Estimates, from a fitted model

# ML-estimated average volume per atom [Å³]; ML-estimated shear modulus [GPa]; ML-estimated heat of formation [eV atom⁻¹]
NaHoGa4S8 = 21.9 21.2 -1.24
ZrMnS3 = 20.5 30.8 -1.50
BaYO3 = 16.28 56 -3.27
Sr7Nb4O19 = 15.13 45.0 -3.14
LaNi8As5 (Pmmn) = 14.06 59 -0.53
Ba2ZrTaO6 (C2/m) = 14.18 89 -3.42
AgBiO2 = 17.52 19.8 -0.85
Li3Cu2TaO6 = 9.61 63 -2.08
Y3Co2Nb3O14 = 12.08 67 -2.99
Lu2ZnSe4 (Pnma) = 25.7 26.0 -1.69
AgMoCl3O2 = 20.1 9.1 -1.20
HoCuH3SO7 = 10.35 29.4 -1.81
Tm2Sc3Si5 = 18.97 70 -0.88
SbFe = 17.70 57 -0.08
CsHS (cesium bisulfide) = 27.2 7.3 -0.93
NaKO = 17.13 19.9 -1.36
ErAs3O9 (Cc) = 13.56 37.6 -2.00
Na14Cr2P8O = 21.4 17.2 -0.65
La3Mg5 = 29.0 19.6 -0.15
H4SeI2S3 = 21.5 5.6 -0.09
Ba2CoTaO6 = 13.16 92 -2.87
NaEuH3 (Pm-3m) = 13.99 24.1 -0.54
Li4Ca2MgZr2N6 = 11.60 91 -1.24
Ni5Si4K2O14 = 12.11 49.9 -2.29
Nd0.67Gd0.33AlO3 = 10.66 120 -3.71
LaZrN5O16 = 13.85 12.8 -1.12
MgAgPS4 = 20.9 20.3 -0.72
K2TcCl6 (potassium hexachlorotechnetate(IV)) = 26.4 8.5 -1.61
Zr3F2Ga3 = 16.34 60 -1.67
NaEu3Ga5 = 24.9 26.4 -0.51
NaAl3V3O12 = 12.32 46.3 -2.81
TmIrSi = 17.26 81 -1.12